Estimates, from a fitted model

Columns: ML-estimated band gap [electron volts]; ML-estimated formation enthalpy [eV/at.]
Mn$_{0.06}$TePb$_{0.94}$ 0.37 -0.36
Ru$_{0.71}$Ir$_{0.29}$S$_{2}$ 1.3 -0.64
Nb$_{3}$N$_{5}$ 1.4 -0.96
Pt4PdP2S8 (P-1) 1.4 -0.42
CsK$_{0.009}$Tl$_{0.891}$Cl$_{3}$ 2.5 -1.53
CsO$_{3}$P (No. 57) 7.2 -2.57
TaAuS4 (I41/amd) 1.1 -0.59
Eu$_{3}$Ag$_{2}$Sn$_{2}$Te$_{8}$ 0.9 -0.88
CaNbS2N 1.4 -1.50
Hf$_{3}$Se$_{6}$Ge (No. 193) 0.9 -1.28
Y$_{0.5}$Nd$_{0.5}$In$_{3}$Se$_{6}$ 1.2 -1.03
Zr$_{0.93}$As$_{0.07}$O$_{2}$ (No. 141) 5.2 -3.65
NaSiSbS$_{4}$ (No. 82) 2.5 -0.79
Bi$_{2}$SI$_{2}$Ge$_{0.88}$O$_{10.12}$ 3.4 -1.22
Ga$_{2}$Ag$_{9}$PSe$_{10}$ 1.4 -0.29
CsBi$_{3}$Se$_{3.75}$S$_{1.25}$ 0.61 -0.55
Tl$_{3}$As$_{0.9}$P$_{0.1}$Se$_{3}$ 1.4 -0.31
Cd$_{0.87}$Y$_{0.13}$F$_{2.3}$ 6.8 -2.76
Sr$_{2}$MnGe$_{2}$Te$_{0.1}$Se$_{5.9}$O 2.3 -1.29
KCeS$_{4}$ 2.1 -1.54
Ba$_{0.2}$Sr$_{0.8}$Gd$_{2}$O$_{4}$ 5.1 -3.57
Mo$_{0.97}$Nb$_{0.03}$S$_{2}$ 1.8 -0.99
CsTiPO$_{5}$ 3.3 -2.86
La4InSbO9 3.7 -3.07